| Formula | Symmetry | Case | Theory | Remark | Result |
|---|---|---|---|---|---|
| tin | I4₁/amd, tetragonal | dilute Ru dopant | ML-r²SCAN | - | impurity solution energy relative to its pure element 1.0 eV |
| film of Al(100) on Ca₃Ti₂O₇(100) | - | - | ML-r2SCAN+rVV10 | this method failed a lab check | separation work 1.2 J/m^2 |
| Sr₂ZnAs₂ | Ibam, orthorhombic | - | ML-r²SCAN | - | r2SCAN-BTE orientationally averaged lattice thermal conductivity at 300 K in the isotopically pure limit 2.1 W/mK |
| CdNb₃S₆ | P6₃22, hexagonal | - | ML-r²SCAN | - | rigidity modulus 38 GPa |